{"compound": "In0.1875Ga0.8125As0.25Sb0.75/GaSb0.8125As0.1875 heterojunction, strained to GaSb (001)", "method": "ML-HSE06 with spin–orbit coupling", "remark": "this method failed a lab check", "CBO (GaAs0.1875Sb0.8125 relative to In0.1875Ga0.8125As0.25Sb0.75) [eV]": 0.1}
{"compound": "Al0.25Ga0.75Sb/GaSb on InAs(001)", "method": "ML-HSE06 with spin–orbit coupling", "remark": "this method failed a lab check", "CBO (GaSb relative to Al0.25Ga0.75Sb) [eV]": -0.2}
{"compound": "AlSb0.375As0.625/GaAs heterojunction, strained to GaAs0.25Sb0.75 (001)", "method": "ML-HSE06 with spin–orbit coupling", "remark": "this method failed a lab check", "CBO (GaAs relative to AlAs0.625Sb0.375) [eV]": -0.7}
{"compound": "In0.375Ga0.625As0.5P0.5/MgS heterojunction, strained to GaAs (001)", "method": "ML-HSE06 with spin–orbit coupling", "remark": "this method failed a lab check", "CBO (MgS relative to In0.375Ga0.625As0.5P0.5) [eV]": 0.6}
{"compound": "Zn0.25Cd0.75Se/InSb on Al0.75Ga0.25Sb(001)", "method": "ML-HSE06 with spin–orbit coupling", "remark": "this method failed a lab check", "CBO (InSb relative to Zn0.25Cd0.75Se) [eV]": 0.3}
{"compound": "Ga0.6875In0.3125Sb/Al0.5In0.5As heterojunction, strained to Al0.0625Ga0.9375As0.3125Sb0.6875 (001)", "method": "ML-HSE06 with spin–orbit coupling", "remark": "this method failed a lab check", "CBO (In0.5Al0.5As relative to In0.3125Ga0.6875Sb) [eV]": -0.2}
{"compound": "Si0.75Ge0.25/Si0.46875Ge0.53125 on Si0.25Ge0.75(001)", "method": "ML-HSE06 with spin–orbit coupling", "remark": "this method failed a lab check", "CBO (Si0.46875Ge0.53125 relative to Si0.75Ge0.25) [eV]": 0.3}
{"compound": "Si0.875Ge0.03125Sn0.09375/ZnSe heterojunction, strained to GaAs (110)", "method": "ML-HSE06 with spin–orbit coupling", "remark": "this method failed a lab check", "CBO (ZnSe relative to Si0.875Ge0.03125Sn0.09375) [eV]": 0.3}
{"compound": "CdS0.0625Se0.625Te0.3125/GaSb heterojunction, strained to InP (001)", "method": "ML-HSE06 with spin–orbit coupling", "remark": "this method failed a lab check", "CBO (GaSb relative to CdS0.0625Se0.625Te0.3125) [eV]": 0.8}
{"compound": "In0.375Al0.375Ga0.25P/Ga0.625In0.375P heterojunction, strained to InP (001)", "method": "ML-HSE06 with spin–orbit coupling", "remark": "this method failed a lab check", "CBO (In0.375Ga0.625P relative to In0.375Al0.375Ga0.25P) [eV]": -0.1}
{"compound": "GaAs0.25P0.75/In0.0625Al0.9375As on GaP0.0625Sb0.9375(001)", "method": "ML-HSE06 with spin–orbit coupling", "remark": "this method failed a lab check", "CBO (In0.0625Al0.9375As relative to GaAs0.25P0.75) [eV]": 0.4}
{"compound": "In0.1875Ga0.8125As0.5625Sb0.4375/In0.3125Al0.6875As0.25P0.75 heterojunction, strained to Ge (110)", "method": "ML-HSE06 with spin–orbit coupling", "remark": "this method failed a lab check", "CBO (In0.3125Al0.6875As0.25P0.75 relative to In0.1875Ga0.8125As0.5625Sb0.4375) [eV]": 0.2}
{"compound": "InP0.875As0.125/MgSe heterojunction, strained to ZnTe (001)", "method": "ML-HSE06 with spin–orbit coupling", "remark": "this method failed a lab check", "CBO (MgSe relative to InAs0.125P0.875) [eV]": 1.0}
{"compound": "AlSb0.75P0.25/Ga0.125In0.875As heterojunction, strained to InP (001)", "method": "ML-HSE06 with spin–orbit coupling", "remark": "this method failed a lab check", "CBO (In0.875Ga0.125As relative to AlP0.25Sb0.75) [eV]": -1.0}
{"compound": "GaSb/In0.125Al0.5Ga0.375As on GaAs(001)", "method": "ML-HSE06 with spin–orbit coupling", "remark": "this method failed a lab check", "CBO (In0.125Al0.5Ga0.375As relative to GaSb) [eV]": 0.1}
{"compound": "ZnSe0.8125S0.1875/Al0.5Ga0.5As0.75P0.25 heterojunction, strained to GaAs (001)", "method": "ML-HSE06 with spin–orbit coupling", "remark": "this method failed a lab check", "CBO (Al0.5Ga0.5As0.75P0.25 relative to ZnS0.1875Se0.8125) [eV]": 0.2}
{"compound": "InAs/Ga0.5625In0.4375As heterojunction, strained to GaAs0.375P0.625 (110)", "method": "ML-HSE06 with spin–orbit coupling", "remark": "this method failed a lab check", "CBO (In0.4375Ga0.5625As relative to InAs) [eV]": 0.5}
{"compound": "Ga0.875Al0.125As/Ga0.625Al0.375As heterojunction, strained to MgS (001)", "method": "ML-HSE06 with spin–orbit coupling", "remark": "this method failed a lab check", "CBO (Al0.375Ga0.625As relative to Al0.125Ga0.875As) [eV]": 0.2}
{"compound": "Ga0.0625In0.9375As/Al0.4375Ga0.5625As0.4375P0.5Sb0.0625 heterojunction, strained to GaAs (001)", "method": "ML-HSE06 with spin–orbit coupling", "remark": "this method failed a lab check", "CBO (Al0.4375Ga0.5625As0.4375P0.5Sb0.0625 relative to In0.9375Ga0.0625As) [eV]": 0.8}
{"compound": "GaSb0.4375As0.5625/Hg0.375Cd0.1875Mg0.4375S0.4375Se0.5625 heterojunction, strained to InP (001)", "method": "ML-HSE06 with spin–orbit coupling", "remark": "this method failed a lab check", "CBO (Hg0.375Cd0.1875Mg0.4375S0.4375Se0.5625 relative to GaAs0.5625Sb0.4375) [eV]": -0.4}
{"compound": "In0.125Al0.6875Ga0.1875N/AlN on GaN(0001)", "method": "ML-HSE06 with spin–orbit coupling", "remark": "this method failed a lab check", "CBO (AlN relative to In0.125Al0.6875Ga0.1875N) [eV]": 1.0}
{"compound": "Ga0.375In0.625As/Hg0.4375Zn0.5Mg0.0625Se heterojunction, strained to GaAs0.75P0.25 (001)", "method": "ML-HSE06 with spin–orbit coupling", "remark": "this method failed a lab check", "CBO (Hg0.4375Zn0.5Mg0.0625Se relative to In0.625Ga0.375As) [eV]": -0.2}
{"compound": "Ga0.125In0.875As/InP0.75As0.25 heterojunction, strained to InP (001)", "method": "ML-HSE06 with spin–orbit coupling", "remark": "this method failed a lab check", "CBO (InAs0.25P0.75 relative to In0.875Ga0.125As) [eV]": 0.3}
{"compound": "In0.125Al0.25Ga0.625As/Al0.875Ga0.125As0.75P0.25 heterojunction, strained to GaAs0.875Sb0.125 (001)", "method": "ML-HSE06 with spin–orbit coupling", "remark": "this method failed a lab check", "CBO (Al0.875Ga0.125As0.75P0.25 relative to In0.125Al0.25Ga0.625As) [eV]": 0.0}
{"compound": "GaP/MgS0.625Se0.1875Te0.1875 heterojunction, strained to InP (001)", "method": "ML-HSE06 with spin–orbit coupling", "remark": "this method failed a lab check", "CBO (MgS0.625Se0.1875Te0.1875 relative to GaP) [eV]": 0.8}
{"compound": "Al0.75In0.25N/Ga0.375Al0.625N heterojunction, strained to AlN (0001)", "method": "ML-HSE06 with spin–orbit coupling", "remark": "this method failed a lab check", "CBO (Al0.625Ga0.375N relative to In0.25Al0.75N) [eV]": 0.9}
{"compound": "In0.375Ga0.625As0.8125Sb0.1875/In0.25Al0.75As0.1875Sb0.8125 heterojunction, strained to GaSb (001)", "method": "ML-HSE06 with spin–orbit coupling", "remark": "this method failed a lab check", "CBO (In0.25Al0.75As0.1875Sb0.8125 relative to In0.375Ga0.625As0.8125Sb0.1875) [eV]": 1.3}
{"compound": "Cd0.375Zn0.625Te/CdSe0.4375S0.5625 heterojunction, strained to Zn0.75Cd0.25Te (001)", "method": "ML-HSE06 with spin–orbit coupling", "remark": "this method failed a lab check", "CBO (CdS0.5625Se0.4375 relative to Zn0.625Cd0.375Te) [eV]": -1.0}
{"compound": "GaN/Zn0.75Cd0.25O heterojunction, strained to Cd0.25Zn0.75O (10−10)", "method": "ML-HSE06 with spin–orbit coupling", "remark": "this method failed a lab check", "CBO (Cd0.25Zn0.75O relative to GaN) [eV]": -0.7}
{"compound": "AlSb/Ga0.1875In0.8125As heterojunction, strained to In0.125Al0.875Sb (001)", "method": "ML-HSE06 with spin–orbit coupling", "remark": "this method failed a lab check", "CBO (In0.8125Ga0.1875As relative to AlSb) [eV]": -1.5}
{"compound": "AlAs/In0.875Ga0.125As0.375P0.625 heterojunction, strained to GaAs (001)", "method": "ML-HSE06 with spin–orbit coupling", "remark": "this method failed a lab check", "CBO (In0.875Ga0.125As0.375P0.625 relative to AlAs) [eV]": -0.4}
{"compound": "Al0.375In0.625As/Hg0.125Mg0.875S0.625Te0.375 heterojunction, strained to InP (001)", "method": "ML-HSE06 with spin–orbit coupling", "remark": "this method failed a lab check", "CBO (Hg0.125Mg0.875S0.625Te0.375 relative to In0.625Al0.375As) [eV]": 0.4}